Formula	Symmetry	Case	Theory	Ionization potential [eV]
Ba2Mg(HPO4)2(H2PO4)2(011) slab	P21/c, No. 14	from the bulk band edges	ML-DFT-r2SCAN	6.92
Mn2NiAu2Cl8F4(001) slab	P21/c, No. 14	from the bulk band edges	ML-DFT-HSE06	7.92
RbLiZnPo2(100) slab	I-4m2, No. 119	from the bulk band edges	ML-r2SCAN+rVV10	4.51
PdGeSeS2(401) slab	C2/m, No. 12	from the bulk band edges	ML-r2SCAN+rVV10	5.95
CuPtSbSe3(101) slab	P212121, No. 19	from the bulk band edges	ML-r2SCAN+rVV10	5.13
BaZr2O5(041) slab	Cmcm, No. 63	from the bulk band edges	ML-DFT-r2SCAN	5.65
TiFeRuSi	F-43m	(211) surface, from the bulk band edges	ML-DFT-r2SCAN	3.63
GdAsO4(100) slab	C2/c, No. 15	from the bulk band edges	ML-DFT-HSE06	8.77
SrGa2Sb2O7(021) slab	P21/c, No. 14	from the bulk band edges	ML-DFT-HSE06	6.55
Co2V2O7(111) slab	Fdd2, No. 43	from the bulk band edges	ML-DFT-r2SCAN	7.11
Sr2HfTiO6(110) slab	I4/m, No. 87	from the bulk band edges	ML-DFT-HSE06	5.93
Cd2SiS4(121) slab	I-4, No. 82	from the bulk band edges	ML-DFT-r2SCAN	6.94
CaBi2O6(0001) slab	P-31m, No. 162	from the bulk band edges	ML-DFT-HSE06	7.25
PdMgMnF7(001) slab	P21/c, No. 14	from the bulk band edges	ML-DFT-HSE06	8.76
YSnH9C6O6(100) slab	Pm, No. 6	from the bulk band edges	ML-DFT-HSE06	6.40
K2FeGeO4	C2221	(111) surface, from the bulk band edges	ML-DFT-HSE06	3.75